C10H8N4O3S in P21 was studied in ML-r2SCAN+rVV10, where its electron effective mass equals 7.6 m_e. Ti3Au in contact with Si(100), with Sr segregation was studied in ML-r2SCAN with HSE06 band edges (remark: this method failed a lab check), where its electron barrier equals 0.21 eV.